Machine-learning estimates, not calculations

At the ML-HSE06 level, Cl on Se's site next to Ti on W's site in 2H-WSe2 (P63/mmc) shows an E_b for Cl(Se)⁺¹ + Ti(W)⁻² ⇌ (Cl(Se)–Ti(W))⁻¹ (energy cost of separating the pair) of 1.4 eV.
At the ML-estimated HSE06 level, the (V(S) + Mg(Mo)) complex in 2H-molybdenum disulphide (P6₃/mmc, hexagonal) shows an E_b for Mg(Mo)⁰ + V(S)⁰ ⇌ (Mg(Mo)–V(S))⁰ (energy cost of separating the pair) of 1.57 eV.
According to surrogate HSE06, the (V(O) + Cu(Hf)) complex in m-hafnia has an E_b for Fermi level at the conduction band minimum (energy cost of separating the pair) of 0.9 eV.
According to estimated HSE06, the (Re(Al) + C(Al)) complex in rhombohedral LAO has an E_b for C(Al)⁻² + Re(Al)⁻¹ ⇌ (C(Al)–Re(Al))⁻³ (energy cost of separating the pair) of 0.63 eV.